Estimates, from a fitted model

For each compound: ML-estimated band gap [eV]; ML-estimated static dielectric constant
AgBaSe$_2$: 1.28 15.4
AsSe$_{0.9}$S$_{0.1}$I: 1.77 20.6
monoclinic LaCeS2O (P2_1/c): 1.75 21.2
Ba$_2$P$_2$S$_5$: 3.16 10.4
Cd0.5In2.25Ag0.25Te3.85S0.15: 0.79 13.7
Mn$_{0.658}$Zn$_{0.282}$Ge$_{0.82}$Bi$_{2.02}$Te$_5$: 0.33 93
La$_2$TeS$_6$ (P2$_1$2$_1$2$_1$): 2.12 14.7
Sr$_2$Zr$_6$Fe$_2$Mo$_4$O$_{29}$: 2.18 20.3
LiAg$_3$TiSe$_4$: 1.71 8.0
CsDySe$_2$: 2.99 11.1
Eu$_2$Zn$_{0.99}$Ni$_{0.01}$Ge$_2$S$_6$O: 2.35 9.7
CuFeGeSe$_4$: 0.99 13.9
Zr$_2$CdTe$_5$: 0.40 21.5
Gd4SnS5: 1.27 19.6
Na3TlN2: 0.91 13.0
Al$_{0.97}$Ga$_{0.03}$N: 5.98 9.0
Cs$_2$Sn$_3$ZnS$_8$: 2.77 9.1
Yb$_2$Zr$_2$O$_7$: 3.83 28.8
NaLaTl$_2$Cl$_6$: 4.54 13.5
Cu$_2$GeSe$_{2.6}$S$_{0.4}$: 1.01 14.3
MgIn$_2$Bi$_2$O$_7$: 2.89 30.1
K0.75Cs0.25CuF3: 3.14 7.0
Cs$_2$H$_{0.1}$Li$_{0.9}$BiCl$_6$: 3.45 12.4
CsAlS$_3$: 3.17 7.1
Zn0.05Mg0.95S: 5.13 15.7
F6H8N2Te: 4.61 5.6
Ca$_2$As$_2$O$_7$ (Imma): 5.13 10.8
In$_{18.89}$Bi$_{7.11}$S$_{38}$: 1.53 33.8
Cd$_{0.2}$Ga$_{0.8}$Sb$_{0.6}$Te$_{0.4}$: 0.93 14.6
KSn$_{0.95}$Ge$_{0.05}$P: 1.08 11.6
Rb$_2$SeI$_{5.4}$Br$_{0.6}$: 1.34 10.0
Y0.9La0.1VSe2O8: 2.68 17.8